| Crystal | Theory | Remark | Result |
|---|---|---|---|
| SrTiO3/KTa0.5Sb0.5O3 on SrTiO3(001) | an ML model of a dielectric-dependent hybrid + spin-orbit coupling | this method failed a lab check | conduction band offset (KTa0.5Sb0.5O3 relative to SrTiO3) 1.14 eV |
| interface of KSb0.25Nb0.75O3 with CaHfO3 grown on CaSnO3(001) | an ML model of a dielectric-dependent hybrid + spin-orbit coupling | this method failed a lab check | conduction band offset (CaHfO3 relative to KNb0.75Sb0.25O3) 3.36 eV |